Surrogate-model predictions

ScPtSb (110)/Ag$_2$GeO$_3$ (011) by ML-r²SCAN+rVV10 → W$_{sep}$ 2.3 J m-2
P-3m1 Co2AlSi2(11-20) on F-43m BAs(110) by ML-r²SCAN+rVV10 (remark: this method failed a lab check: work of separation) → W$_{sep}$ 2.1 J m-2
ZrGeTe$_4$ (010)/tetragonal BaTiO$_3$ (110) by ML-r²SCAN+rVV10 → W$_{sep}$ 0.4 J m-2
YCuS$_2$ (001)/Rb$_2$Se$_3$ (110) by ML-r²SCAN+rVV10 → W$_{sep}$ 0.4 J m-2
Hf$_3$Si$_2$ (110)/TiAl (101) by ML-r²SCAN+rVV10 → W$_{sep}$ 3.8 J m-2
NaBr (100)/KAs (001) by ML-r²SCAN+rVV10 → W$_{sep}$ 0.3 J m-2
Fm-3m MgO(100) on Pa-3 RuSe2(100) by ML-r²SCAN+rVV10 → W$_{sep}$ 0.5 J m-2